Estimates, from a fitted model

Table. ML-estimated volume per atom [Å³].
Cd2AsO2: 17.0
NdFe3Pb2O8: 13.0
Sr3SiI2: 38
KCaAg3C6N6: 19.0
Li2Ge3ZrO9: 11.9
CsH2(IO3)3: 15.5
Te14H20MnF12N2O2: 15.6
NaGaFeO3: 12.8